ML estimates for known or invented materials

According to ML-r2SCAN+rVV10 with HSE06 band edges, BeO(10-10) on top of LaYO₃(100) has a valence band offset (BeO relative to LaYO₃) of -0.77 eV. According to ML-r2SCAN+rVV10 with HSE06 band edges, MgSiAs₂(101) on top of CuGaO₂(01-12) has a valence band offset (MgSiAs₂ relative to CuGaO₂) of 0.94 eV.